A fitted model's guesses for possibly hypothetical materials (not calculations):

crystal	space group	case	functional	result
MgGaP12ON21	P21/m	-	ML-r2SCAN+rVV10 shifted to the HSE06 gap	ideal solar conversion efficiency of a 0.5 micron thick PV cell without phonon-assisted absorption 0.0 %
Gd2Ag2Sb2MoO11	Pbcm	-	ML-r2SCAN shifted to the HSE06 gap	ideal solar conversion efficiency of a 0.5 micron thick PV cell without phonon-assisted absorption 10.3 %
cesium hexabromoplatinate(IV) (Cs2PtBr6)	Fm-3m	(110) face	ML-r2SCAN+rVV10	filled surface-state level above Ev 0.160 eV
CsAtBr4	I4/mcm	-	ML-r2SCAN+rVV10	energy separation between the two lowest conduction bands 0.05 eV
CaZrGe2	Pnma	-	ML-r²SCAN	optical dielectric constant (real part, 633 nm) 8.6
Al5In10P9	Pm	-	ML-r²SCAN	elastic tensor component C12 30 GPa
Ag5(AsO4)Te	P4/nmm	(101) surface	ML-r²SCAN	estimated surface band gap 0.45 eV
Ni2RuPt	I-4m2	-	ML-r²SCAN	average interband dielectric loss factor ε″ over the 800–2500 nm band 90.9
Sr3Ru4Ga4	I-43m	-	ML-r²SCAN	interband imaginary permittivity ε″ at 5 eV 5.59
ordered Cs0.5K0.5NO3	C2/c	-	ML-r²SCAN	estimated minimum direct band gap with spin-orbit coupling 3.83 eV
BaAcGa3O7	Cmm2	-	ML-r²SCAN	maximum phonon gap 58 1/cm
CdTbLiS3	C2/m	-	ML-r2SCAN+rVV10	F_vib(200 K) 11.4 meV per atom